Machine-learning estimates, not calculations

| Compound | Method | Remark | Work of separation [J/m²] |
|---|---|---|---|
| AgMg(110) in contact with Ti-terminated 312 MAX-structured Ti3SiC2(0001) | estimated r2SCAN+rVV10 | this method has passed no lab check, and failed one on pairs that react | 3.04 |
| I4/mmm TiH2(101) on Pbam Y4C5(010) | estimated r2SCAN+rVV10 | - | 2.3 |
| Nb3Pt(111)/Nb2AlC(0001) interface | estimated r2SCAN+rVV10 | - | 4.4 |
| P63/mmc Ru(10-10) on P4/nmm TmOI(001) | estimated r2SCAN+rVV10 | this method failed a lab check: work of separation | 0.81 |
| LiZn(100)/FePt(001) interface | estimated r2SCAN+rVV10 | - | 3.26 |
| P6/mmm LaZn5(10-10) on Fd-3m Si(111) | estimated r2SCAN+rVV10 | this method failed a lab check: work of separation | 2.73 |
| LaRh(001)/LaB6(111) interface | estimated r2SCAN+rVV10 | - | 1.84 |
| R-3m NaRhO2(0001) on Pm-3m SrTiO3(110) | estimated r2SCAN+rVV10 | - | 0.85 |
| cubic GaN(110)/YScO3(001) interface | estimated r2SCAN+rVV10 | - | 2.43 |
| ZrRu(100)/SrMg2Sb2(10-11) interface | estimated r2SCAN+rVV10 | this method failed a lab check: work of separation | 2.11 |
| HfH2(101)/Bi2S3(100) interface | estimated r2SCAN+rVV10 | this method failed a lab check: work of separation | 0.99 |
| Pd4S(100)/NaCl(110) interface | estimated r2SCAN+rVV10 | this method failed a lab check: work of separation | 0.81 |
| NbRu(101)/LaCu2(10-11) interface | estimated r2SCAN+rVV10 | - | 2.82 |
| R-3m SmSI(0001) on I4/mmm La2O2Te(103) | estimated r2SCAN+rVV10 | - | 0.37 |
| TaO2(100)/CsCuO(100) interface | estimated r2SCAN+rVV10 | this method failed a lab check: work of separation | 0.61 |
| P3221 CaIr2P2(10-10) on C2/m HgCdO2(11-1) | estimated r2SCAN+rVV10 | - | 1.5 |
| Fm-3m LaH2(111) on P-3m1 Hf2N2S(0001) | estimated r2SCAN+rVV10 | this method failed a lab check: work of separation | 1.46 |
| P-43m Cu3NbSe4(110) on F-43m GaP(100) | estimated r2SCAN+rVV10 | - | 0.87 |
| MgAg(111)/In(101) interface | estimated r2SCAN+rVV10 | - | 1.58 |
| PtGe2(101)/Ba2ZnN2(101) interface | estimated r2SCAN+rVV10 | this method failed a lab check: work of separation | 1.04 |
| TiSi2(001) (Fddd)/β-MoTe2(001) interface | estimated r2SCAN+rVV10 | - | 0.87 |
| Pt3Ge2(101)/SrMoO4(112) interface | estimated r2SCAN+rVV10 | this method failed a lab check: work of separation | 0.62 |
| hexagonal La(0001)/tetragonal MoO2(101) interface | estimated r2SCAN+rVV10 | - | 3.12 |
| P63/mmc Ti2GaC(0001) on Pnma ZrPtGe(001) | estimated r2SCAN+rVV10 | - | 4.51 |